# Learned estimates of DFT results (not calculations)

## amorphous La0.7Zr0.3O1.65 on 4H-SiC
ML-r2SCAN with hybrid band edges results
remark: a learned potential made the glass; this method failed a lab check
electron barrier: 0.29 eV

## ZrW3O8 (space group Pc, No. 7)
ML-r2SCAN+U results
energy of formation: -2.45 eV per atom

## Lu2CaS4 (space group Pc, No. 7)
ML-r2SCAN0 results
electronic permittivity: 5.25

## EuTi4N5 (space group Immm)
ML-PBEsol results
resistivity at 300 K: 45.3 μΩ cm